To the reader: each result here is what a machine-learned model estimates the named functional would give, not a calculation or measurement. Some random noise has been added.

Property: interfacial segregation energy (energy at the preferred interface site, taking the semiconductor interior as zero); system: an extra Nb atom between lattice sites at the interface between Hf2Cu and Si(110) (remark: an idealized interface); ML-estimated r2SCAN value: -1.7 eV.
In ML-estimated HSE06, the binding energy (neutral pair relative to its separate neutral parts, positive if bound) associated with germanium containing Zr on the Ge sublattice and Bi occupying one Ge site as nearest neighbours is 1.4 eV.
For interstitial Fe at the interface that Ge(111) forms with Mo3Si (remark: an idealized interface), we find the ML-estimated r2SCAN best-site segregation energy (interface minus semiconductor interior) to be about -3.69 eV.
The ML-estimated HSE06 data give the interstitial-to-cluster binding energy for vanadium at an interstitial site trapped by a vacancy with three B on neighbouring lattice sites in silicon (remark: all defects neutral) as 3.6 eV.
Question: For an interstitial Cl atom in the first coordination shell of interstitial Zr in silicon (remark: all defects neutral), what is the binding energy in ML-estimated HSE06? Answer: 0.6 eV.
Applied to Co at a site normally held by Si next to substitutional Be on the Si site in Si (Fd-3m) (remark: all defects neutral), ML-estimated HSE06 gives the pair binding energy as 0.7 eV.
Result for Zr on the La sublattice and substitutional As on the O site on neighbouring sites in rhombohedral LaAlO3, ML-estimated HSE06 level, neutral-pair binding energy (positive when the pair is more stable than its separate neutral parts): about 4.7 eV.
Question: For a film of Sr(001) on Ti-ended TiB2(0001) (aluminium diboride structure) with a sheet density of 6.3e14 Al atoms per cm² at the interface (remark: not checked against measurements), what is the relaxed separation energy per unit area in ML-estimated r2SCAN? Answer: about 1.9 J/m2.
Density functional theory with ML-estimated r2SCAN+rVV10 puts the interfacial work of separation for a layer of Tl(0001) on a substrate of polar orthorhombic hafnia-type HfO2(210) with 1.67 ML of N sandwiched between them (remark: this method failed a lab check: a work of adhesion's change between two substrates) at about 0.8 J/m2.
Property: relaxed work of separation (impurity left on the energetically preferred surface); system: an interface holding an amount of F equivalent to 0.43 ML between Bi(0001) and YB6(111) (calcium hexaboride structure) (remark: this method has passed no lab check, and failed one on pairs that react); ML-estimated r2SCAN+rVV10 value: about 0.5 J/m².
Entry for the Te_O substitutional defect adjacent to Ag at an interstitial site in monoclinic HfO2 (remark: all defects neutral): ML-estimated HSE06 defect-pair binding energy = 0.6 eV.
